# Approximate values from a learned model (not simulated directly)

Co1 W7 in Im-3m, no. 229, neutral W vacancy, W-rich | ML-r²SCAN | unrelaxed formation energy: 3.39 eV
TiMoFeRu3GaGe in P4/nmm, neutral Ru vacancy, Ru-rich | ML-r²SCAN | unrelaxed formation energy: 1.72 eV
Ge3 Pr2 Zn6 in P-62m, no. 189, neutral Zn vacancy, Zn-rich | ML-r²SCAN | unrelaxed formation energy: 0.71 eV
Sr2DySbO6 in P21/c, neutral Sb vacancy, Sb-rich | ML-r²SCAN | unrelaxed formation energy: 14.7 eV
Fe6 Ge6 O1 in P6/mmm, no. 191, neutral Fe vacancy, Fe-rich | ML-r²SCAN | unrelaxed formation energy: 0.92 eV
As1 Co3 in P63/mmc, no. 194, neutral Co vacancy, Co-rich | ML-r²SCAN | unrelaxed formation energy: 0.62 eV
Co2 Ga18 Mg3 in Fd-3m, no. 227, neutral Co vacancy, Co-rich | ML-r²SCAN | unrelaxed formation energy: 1.42 eV
Li1 P2 Sn2 in R-3m, no. 166, neutral Li vacancy, Li-rich | ML-r²SCAN | unrelaxed formation energy: 1.59 eV
Ir2 O6 Sr1 in P-31m, no. 162, neutral O vacancy, O-rich | ML-r²SCAN | unrelaxed formation energy: 3.40 eV
B1 Br1 C3 Cs1 F9 in P213, no. 198, neutral F vacancy, F-rich | ML-r²SCAN | unrelaxed formation energy: 4.79 eV
Si1 Zr3 in P42/n, no. 86, neutral Si vacancy, Si-rich | ML-r²SCAN | unrelaxed formation energy: 4.18 eV
Gd2 O7 Si2 in P21/c, no. 14, neutral Gd vacancy, Gd-rich | ML-r²SCAN | unrelaxed formation energy: 16.2 eV
Co2TiGa in Fm-3m, neutral Co vacancy, Co-rich | ML-r²SCAN | unrelaxed formation energy: 1.31 eV
La6 P1 Th23 in Fm-3m, no. 225, neutral P vacancy, P-rich | ML-r²SCAN | unrelaxed formation energy: 4.20 eV
La1 Mg2 Pd11 Sb2 Zn6 in Cmcm, no. 63, neutral Pd vacancy, Pd-rich | ML-r²SCAN | unrelaxed formation energy: 1.23 eV
In1 N1 Y2 in R-3m, no. 166, neutral In vacancy, In-rich | ML-r²SCAN | unrelaxed formation energy: 2.16 eV
Ge3 La5 in P63/mcm, no. 193, neutral La vacancy, La-rich | ML-r²SCAN | unrelaxed formation energy: 2.17 eV
Al1 Nb1 O4 in C2/c, no. 15, neutral O vacancy, O-rich | ML-r²SCAN | unrelaxed formation energy: 6.4 eV
Te4 V5 in I4/m, no. 87, neutral vanadium vacancy, V-rich | ML-r²SCAN | unrelaxed formation energy: 0.78 eV
Hf3O4H4 in P21/m, neutral O vacancy, O-rich | ML-r2SCAN+U | unrelaxed formation energy: 6.2 eV
Zr9Ge2CSeN2 in P-421m, neutral N vacancy, N-rich | ML-r²SCAN | unrelaxed formation energy: 4.11 eV
TaAl12 in Im-3, neutral Ta vacancy, Ta-rich | ML-r²SCAN | unrelaxed formation energy: 2.22 eV
ordered LiAl0.4In0.6Ge in F-43m, no. 216, neutral In vacancy, In-rich | ML-r²SCAN | unrelaxed formation energy: 2.33 eV
Ba2VSe7 in P-3m1, neutral Ba vacancy, Ba-rich | ML-r²SCAN | unrelaxed formation energy: 6.4 eV
Al8 Cu4 Rh1 in I4/mmm, no. 139, neutral Rh vacancy, Rh-rich | ML-r²SCAN | unrelaxed formation energy: 3.28 eV
ordered Zr0.4Ti0.6BeN2 in P63mc, no. 186, neutral Ti vacancy, Ti-rich | ML-r²SCAN | unrelaxed formation energy: 12.4 eV
Bi1 Rh2 Y2 in C2/c, no. 15, neutral Bi vacancy, Bi-rich | ML-r²SCAN | unrelaxed formation energy: 3.34 eV
In2 Ta3 in P4/mbm, no. 127, neutral Ta vacancy, Ta-rich | ML-r²SCAN | unrelaxed formation energy: 2.42 eV
Ba1 Mg2 Pt1 Zn1 in P4/nmm, no. 129, neutral Ba vacancy, Ba-rich | ML-r²SCAN | unrelaxed formation energy: 3.00 eV
ordered Ca15Cd0.5Zn0.5O16 in P4/mmm, no. 123, neutral Cd vacancy, Cd-rich | ML-r²SCAN | unrelaxed formation energy: 5.9 eV
ordered Ga0.8Al0.2Sb in R3m, no. 160, neutral Ga vacancy, Ga-rich | ML-r2SCAN+rVV10 | unrelaxed formation energy: 2.78 eV
As1 Au1 S3 in P42/mnm, no. 136, neutral Au vacancy, Au-rich | ML-r²SCAN | unrelaxed formation energy: 1.97 eV